ML estimates for possibly hypothetical materials (not calculations)

With ML-r²SCAN, we obtain for melt-quenched amorphous La0.66Si0.22Al0.06Sc0.06O1.61 (remark: a learned potential made the glass) a form. energy of -3.47 eV/atom.

With ML-r2SCAN+D3, we obtain for melt-quenched amorphous Si0.14Sb0.22Se0.64 (remark: a learned potential made the glass) a form. energy of -0.28 eV/atom.